Formula; Symmetry; Method; Remark; Result
Fm-3m Ag(110) on F-43m ScPdSb(110); -; ML-r2SCAN+rVV10 with HSE06 band edges; this method failed a lab check; Schottky barrier to the conduction band 0.5 eV
Fr2Ca3Cl8; C2/m; ML-hybrid DFT (HSE06); -; predicted band gap 6.4 eV
Hf6NbAl5; Cmcm, no. 63; ML-DFT (r2SCAN); -; electron-phonon resistivity at 300 K 82 μΩ·cm
graphite/single-layer zirconium trisulfide; -; ML-r2SCAN+rVV10 with HSE06 band edges; this method failed a lab check; Schottky barrier to the conduction band 0.2 eV